Machine-learning estimates, not calculations

ML-HSE06 run on zinc-blende InP, C on P's site next to Lu on In's site (remark: shallow levels aren't counted) finished: distance of the 0/-1 level below the conduction band = 1.27 eV
ML-predicted HSE06 run on α-quartz SiO2, iron atom at an interstitial site beside sodium substituting for silicon (remark: shallow levels aren't counted) finished: ε(-2/-3) measured down from the conduction band edge = 0.8 eV
ML-estimated HSE06 run on cubic Y2O3, nearest-neighbour configuration of substitutional Ga on the O site and substitutional C on the Y site (remark: shallow levels aren't counted) finished: distance of the +6/+4 level below the conduction band = 4.34 eV
ML-predicted HSE06 run on diamond cubic Si (Fd-3m), complex of an extra Si atom between lattice sites and Pt substituting for Si at nearest-neighbour separation (remark: shallow levels aren't counted) finished: distance of the +2/+1 level below the conduction band = 0.91 eV
ML-predicted HSE06 run on C (Fd-3m), Al_C-Se_C pair (remark: shallow levels aren't counted) finished: depth of the 0/-1 level below the CBM = 0.79 eV
surrogate HSE06 run on monoclinic ZrO2 (P21/c), Mn at an interstitial site paired with vanadium at an interstitial site (remark: shallow levels aren't counted) finished: transition level below conduction band (+5/+4) = 3.45 eV
estimated HSE06 run on rock-salt MgO, S at a site normally held by O and Ti at a site normally held by Mg side by side (remark: shallow levels aren't counted) finished: transition level below conduction band (+2/+1) = 3.41 eV
surrogate HSE06 run on zinc-blende ZnSe, first-neighbour pair formed by Fe at an interstitial site and a single Li atom replacing Zn (remark: shallow levels aren't counted) finished: transition level below conduction band (0/-1) = 0.32 eV
surrogate HSE06 run on alpha-BeO, B in place of one Be atom next to P replacing an O atom (remark: shallow levels aren't counted) finished: transition level below conduction band (+1/0) = 7.23 eV
ML-estimated HSE06 run on In0.5Ga0.5As, with In and Ga in alternate (001) planes (the real alloy is mostly random), nearest-neighbor pair of interstitial Co and W substituting for Ga (remark: shallow levels aren't counted) finished: +2/+1 thermodynamic level below the CBM = 0.1 eV
estimated HSE06 run on polar orthorhombic HfO2, lutetium substituting for hafnium paired with interstitial carbon (remark: shallow levels aren't counted) finished: ε(+3/0) measured down from the conduction band edge = 2.76 eV
ML-HSE06 run on tetragonal SrTiO3, Fe_Sr-Re_Sr complex (remark: shallow levels aren't counted) finished: depth of the +2/+1 level below the CBM = 0.72 eV
ML-HSE06 run on 2H-MoS2 (P63/mmc), Lu replacing a Mo atom next to a Si_Mo substitution (remark: shallow levels aren't counted) finished: ε(-2/-3) measured down from the conduction band edge = 0.14 eV
surrogate HSE06 run on 4H-SiC (P63mc), Al_Si-N_i pair (remark: shallow levels aren't counted) finished: distance of the +1/0 level below the conduction band = 2.61 eV
estimated HSE06 run on zinc-blende GaP, N on P's site next to interstitial Mn (remark: shallow levels aren't counted) finished: depth of the +2/+1 level below the CBM = 1.9 eV
surrogate HSE06 run on sapphire (Al2O3), O_Al substitution beside a Ge atom occupying an Al site (remark: shallow levels aren't counted) finished: transition level below conduction band (+2/+1) = 5.38 eV